Calculated results with some random noise added

* baddeleyite-type hafnium(IV) oxide, Si–Ti complex (SiHf–TiHf): approximate HSE (remark: the host may rearrange around Si_Hf–Ti_Hf(+2)) pair binding energy (Si_{Hf}^{1+} + Ti_{Hf}^{1+} ⇌ (Si_{Hf}-Ti_{Hf})^{2+}, positive = bound) 0.32 eV